ML-r2SCAN with HSE06 band edges gives N at the O position in Y3AuO6 (P-1) (remark: further charges may be stable) a transition level ε(-1/0) measured from the VBM of 2.15 eV.

an ML model of a dielectric-dependent hybrid + SOC gives a KTaO3/LaScO3 heterostructure, coherently strained to (001)-oriented Ba0.5Ca0.5TiO3 (remark: this method failed a lab check) a valence-band edge of KTaO3 above that of LaScO3 of -0.28 eV.

ML-r²SCAN predicts that YPd4Zn (F-43m) has an E_f of -0.62 eV/atom.

ML-DD-RSH-CAM gives Sr at the Ag position in kesterite AgCuZnSnSe4 (remark: further charges may be stable) a transition level ε(0/+1) measured from the VBM of 1.01 eV.

ML-r2SCAN+rVV10 with HSE06 band edges gives C at the Se position in CsAuTeSe3 (P2_1/m) (in the growth limit that most favours this defect) (remark: further charges may be stable) a defect formation enthalpy with the Fermi energy at midgap of 4.28 eV.

ML-r²SCAN gives Gd2ZrO5 (P2_1/c) a shear modulus of elasticity of 63 GPa.

ML-r2SCAN+rVV10 gives K2InW9S9 (Pma2) an estimated electronic band gap of 0.00 eV.

ML-GGA-PBEsol gives ScBeGe (P-6m2) an electron-phonon resistivity at 300 K of 15.2 μΩ·cm.

ML-r2SCAN+rVV10 with HSE06 band edges gives BiTaO4(010) covered by Nb3Te4(10-10) (remark: this method failed a lab check) an electron injection barrier of 1.10 eV.

ML-r2SCAN with HSE06 band edges predicts that Li at the Ca position in Ca2SnO4 (Pbam) (remark: further charges may be stable) has a transition level ε(0/+1) measured from the VBM of 0.64 eV.

ML-r2SCAN, without spin-orbit coupling, over all directions gives Li5TcN4 (Pmmn) a CBM effective mass of 1.92 m_e.

ML-HSE06 + SOC predicts that an InxGa1−xAs (x = 0.4375)/Zn0.3125Cd0.25Mg0.4375Se heterostructure, coherently strained to (001)-oriented In0.5Ga0.5P (remark: this method failed a lab check) has a valence-band edge of In0.4375Ga0.5625As above that of Zn0.3125Cd0.25Mg0.4375Se of 1.29 eV.

ML-r²SCAN gives a (100) slab of aragonite-type SmBO3 (remark: 4f levels left out) an E_vac − E_VBM of 6.23 eV.

ML-r2SCAN on a learned potential's paths predicts that interstitial Ta (Ta_i) diffusion in CaTa2 (P6_3/mmc) (path: the easiest) has a diffusion energy barrier of 0.52 eV.

ML-r²SCAN predicts that a (100) slab of Mg8ZnNi2 (C2/m) has a vacuum work function of 3.47 eV.

ML-r²SCAN predicts that LiMg4InAs4 (P21) has a shear modulus of elasticity of 28.8 GPa.

ML-r2SCAN, quasi-harmonic to first order gives ErMn (Pm-3m) a r²SCAN orientation-averaged coefficient of linear thermal expansion at 300 K of 14.9 ppm/K.

ML-r2SCAN+rVV10 gives a (001) slab of RbHg2AlSe4 (I-42m) (from the bulk band edges) an E_vac − E_VBM of 5.18 eV.

ML-r2SCAN+rVV10 gives W in dilute solid solution in Pt (R-3m) an E_sol relative to the pure solute element of -1.62 eV.

ML-r²SCAN predicts that Tm7MgZr4P4S13 (P4/mmm) (remark: 4f levels left out) has an estimated electronic band gap of 0.00 eV.

ML-r²SCAN predicts that the (110) surface of Y12Ni6Tl (Im-3) has a γ_surf of 1.17 J/m^2.

ML-HSE06 + SOC gives a Zn0.625Cd0.375S0.8125Se0.1875/InxGa1−xAs (x = 0.375) heterostructure, coherently strained to (001)-oriented InP (remark: this method failed a lab check) a conduction-band edge of In0.375Ga0.625As above that of Zn0.625Cd0.375S0.8125Se0.1875 of -0.39 eV.

ML-r2SCAN+rVV10 predicts that MnAl2Te2S2 (R32) has an effective hole mass of 2.13 m_e.

ML-r²SCAN gives Pd in dilute solid solution in Zr (P6_3/mmc) an E_sol relative to the pure solute element of -0.47 eV.